ML-r2SCAN+rVV10 predicts that Ti₁₃H₉Pa₃O₅ (#4) has a predicted band gap of 0.00 eV.